Task: estimate the ML-r2SCAN result for Er3InS6 (Cmc21) (remark: without LO-TO splitting).
Answer: maximum zone-center phonon frequency (no LO-TO splitting) 363 1/cm

Q: What does ML-r²SCAN+rVV10 with HSE06 band edges give for a film of V(110) on BaF$_2$(111)?
A: The φ$_{Bn}$ is 2.1 eV.

Task: estimate the ML-r2SCAN result for Ba5TaTi6In2Ga5 (R-3m).
Answer: rigidity modulus 23 GPa

Q: What does ML-r2SCAN give for a (123)-oriented surface of HgAgPS$_4$ (I$\bar{4}$)?
A: The surface energy σ is 0.3 J m⁻².

Q: What does ML-HSE06 give for Al2V4O13 (P-1)?
A: The estimated energy band gap is 3.6 eV.

Task: estimate the ML-r2SCAN result for GaPtFe (P6$_3$/mmc) (remark: without LO-TO splitting).
Answer: maximum zone-center phonon frequency (no LO-TO splitting) 257 1/cm

Task: estimate the ML-HSE06 result for a-Si$_{0.43}$Y$_{0.44}$Mg$_{0.13}$O$_{1.65}$ (remark: a learned potential made the glass).
Answer: estimated E$_g$ (with band tails) 5.6 eV

Q: What does ML-r2SCAN give for the AuBa/amorphous ZrO$_2$ interface (remark: a learned potential made the glass; this method failed a lab check)?
A: The effective gate work function φ$_m$,eff is 3.5 eV.

Task: estimate the ML-r2SCAN result for a (210)-oriented surface of RhAuSi (Pnma).
Answer: surface energy σ 1.2 J m⁻²

Task: estimate the ML-r²SCAN+rVV10 with HSE06 band edges result for the point defect $\mathrm{Tm_{Au}}$ in AuK$_2$P (Cmcm) (at the allowed chemical potentials that minimize its formation energy) (remark: further charges may be stable).
Answer: midgap formation energy 2.7 eV

Q: What does ML-r²SCAN with HSE06 band edges give for the point defect $\mathrm{H_{i}}$ in alpha-CaSiN$_2$ (at the allowed chemical potentials that minimize its formation energy) (remark: further charges may be stable)?
A: The midgap formation energy is 1.6 eV.

Task: estimate the ML-DD-RSH-CAM result for Mo on Y's site in BaY2TiO6 (Cmc21) (remark: further charges may be stable).
Answer: charge-state transition level (+/0) referenced to the VBM 4.7 eV

Q: What does ML-r2SCAN give for Ru alloyed with K (T = 400 K)?
A: The free energy of grain boundary segregation is -1.8 eV.

Task: estimate the ML-r²SCAN+rVV10 with HSE06 band edges result for monoclinic Al$_2$O$_3$(100) grown on NaCl-type LuN(100).
Answer: valence band step from LuN to Al$_2$O$_3$ -3.6 eV

Q: What does ML-HSE06 give for Sn$_3$ZnO$_7$ (Pmn2$_1$)?
A: The estimated energy band gap is 2.7 eV.

Q: What does ML-r²SCAN+rVV10 give for a (11$\bar{2}$1)-oriented surface of Zn$_2$CaP$_2$ (P$\bar{3}$m1) (from the bulk band edges)?
A: The ionization potential is 4.1 eV.

Task: estimate the ML-r2SCAN result for AlGa$_{24}$In$_7$N$_{32}$ (R3).
Answer: effective hole mass 1.6 m0

Task: estimate the ML-r²SCAN+rVV10 result for the (010) surface of Zn4Te3Se (Pmn21).
Answer: surface energy σ 0.4 J m⁻²

Task: estimate the ML-r2SCAN result for AlBa$_4$O (Cmcm).
Answer: heat of formation -1.0 eV/atom

Task: estimate the ML-r²SCAN with HSE06 band edges result for Zn on Ge's site in ZnGeP2 (I-42d) (in the growth that favours it most) (remark: further charges may be stable).
Answer: midgap formation energy 0.4 eV

Q: What does ML-r2SCAN give for LaCuSc4Se8 (R3m) (remark: without LO-TO splitting)?
A: The maximum zone-center phonon frequency (no LO-TO splitting) is 291 1/cm.

Q: What does ML-r2SCAN give for Ba2Sr3Ni17Ag (Pnma)?
A: The electrical resistivity at 300 K is 40 micro-ohm cm.

Q: What does ML-r2SCAN give for the (11-23) surface of In4SiB12Pd6 (P-62m)?
A: The surface energy σ is 1.1 J m⁻².

Task: estimate the ML-r2SCAN result for Zn5CdSiO8 (P42nm) (remark: without LO-TO splitting).
Answer: maximum zone-center phonon frequency (no LO-TO splitting) 839 1/cm

Q: What does ML-r²SCAN+U give for Ta$_6$ScZnCu$_8$O$_{24}$ (R3)?
A: The K$_0$ is 193 GPa.

Task: estimate the ML-r2SCAN result for amorphous La58Si42 oxynitride with 35% N (remark: a learned potential made the glass).
Answer: estimated E$_g$ (with band tails) 3.0 eV

Q: What does ML-PBEsol give for Cu$_2$CsF$_6$ (Fd$\bar{3}$m)?
A: The K$_0$ is 74 GPa.

Q: What does ML-r2SCAN give for a (10$\bar{1}$2)-oriented surface of Co$_2$TeO$_6$ (P$\bar{3}$1m)?
A: The surface energy σ is 1.4 J m⁻².

Q: What does ML-r²SCAN+rVV10 give for UZr$_{2}$Se$_{6}$ (P-31m, #162)?
A: The conduction-band effective mass is 5 m0.

Q: What does ML-r²SCAN+rVV10 give for Mn$_4$MgS$_5$ (I4/mmm) (temperature: 300)?
A: The directionally averaged lattice thermal conductivity κ$_l$ at 300 K for a monoisotopic composition (Peierls–Boltzmann equation, r2SCAN) is 5 W/(m·K).

Q: What does ML-r²SCAN+rVV10 with HSE06 band edges give for SiO$_2$(101) (P4$_1$2$_1$2) grown on rhombohedral RbDyO$_2$(0001) (remark: 4f levels left out)?
A: The valence band step from RbDyO$_2$ to SiO$_2$ is -4.6 eV.

Q: What does ML-r2SCAN give for a (110)-oriented surface of TaTiNaO$_5$ (C2/c) (from the bulk band edges)?
A: The ionization potential is 7.4 eV.